These calculated values have been blurred a little, so none is exact

| compound | symmetry | case | method | ε(+1/0) referenced to the valence band edge [eV] |
|---|---|---|---|---|
| wurtzite GaN | P63mc | Ca on Ga's site | approximate HSE06 | -0.05 |